A fitted model's guesses (not calculations).

ML-r2SCAN+rVV10 with HSE06 band edges run on monolayer GeS on a Sb(01-12) electrode (remark: this method failed a lab check) finished: Schottky barrier to the conduction band = 1.14 eV
ML-r2SCAN+rVV10 with HSE06 band edges run on monolayer ZrS2 on HfSiS (remark: this method failed a lab check) finished: Schottky barrier to the conduction band = 0.26 eV
ML-r2SCAN+rVV10 with HSE06 band edges run on monolayer ZrNCl on ZrC(100) (remark: this method failed a lab check) finished: Schottky barrier to the conduction band = 0.05 eV
ML-r2SCAN+rVV10 with HSE06 band edges run on monolayer ZrSe2 on a NbS2 electrode (remark: this method failed a lab check) finished: Schottky barrier to the conduction band = 1.05 eV